Estimates for ideal, clean interfaces

- cubic Laves phase YRh2(110) with a cubic MgPd(110) overlayer: ML-estimated r²SCAN+rVV10 ideal work of separation (W_sep) 2.8 J/m²
- cubic CsPbBr3(110) with a B1 LiF(100) overlayer: ML-estimated r²SCAN+rVV10 ideal work of separation (W_sep) 0.2 J/m²
- rhombohedral BiFeO3(11-20) with a cubic Cu3TaSe4(110) overlayer: ML-estimated r²SCAN+rVV10 ideal work of separation (W_sep) 0.9 J/m²
- Pnma Ir2Si(001) on P-6m2 WC(10-11): ML-estimated r²SCAN+rVV10 ideal work of separation (W_sep) 4.7 J/m²
- P63/mmc Mo2GaC(10-10) on P-3m1 La2O3(0001): ML-estimated r²SCAN+rVV10 (remark: this method failed a lab check: work of separation) ideal work of separation (W_sep) 0.8 J/m²
- P63/mmc Zr(10-10) on P-31c Ti6O(10-10): ML-estimated r²SCAN+rVV10 ideal work of separation (W_sep) 4.1 J/m²
- Cmcm BaPd(010) on I41/amd Mo2N(001): ML-estimated r²SCAN+rVV10 ideal work of separation (W_sep) 1.2 J/m²
- C2/m Nb2Se(100) on P63/mmc MoTe2(0001): ML-estimated r²SCAN+rVV10 (remark: this method failed a lab check: work of separation) ideal work of separation (W_sep) 0.8 J/m²
- cubic Rb3AuO(110) with an orthorhombic Sr2Ta2O7(010) overlayer: ML-estimated r²SCAN+rVV10 ideal work of separation (W_sep) 0.5 J/m²
- rhombohedral CaGa2As2(10-14) with an orthorhombic CuSe2(010) overlayer: ML-estimated r²SCAN+rVV10 (remark: this method failed a lab check: work of separation) ideal work of separation (W_sep) 0.7 J/m²
- hexagonal MgB2(10-11) with a cubic HfN(100) overlayer: ML-estimated r²SCAN+rVV10 ideal work of separation (W_sep) 2.1 J/m²
- cubic TiN(100) with a cubic YPt3(111) overlayer: ML-estimated r²SCAN+rVV10 ideal work of separation (W_sep) 2.2 J/m²
- Ru(0001) on Li2O(111) (antifluorite structure): ML-estimated r²SCAN+rVV10 (remark: this method failed a lab check: a work of adhesion's change between two substrates) separation work 0.8 J/m²
- orthorhombic Rh2S3(100) with an orthorhombic FeSe2(101) overlayer: ML-estimated r²SCAN+rVV10 ideal work of separation (W_sep) 2 J/m²
- β-ThCl4(101) with a cubic CoAl(100) overlayer: ML-estimated r²SCAN+rVV10 (remark: this method failed a lab check: work of separation) ideal work of separation (W_sep) 1.6 J/m²
- cubic LaPd3(111) with a tetragonal Sn(101) overlayer: ML-estimated r²SCAN+rVV10 ideal work of separation (W_sep) 2.2 J/m²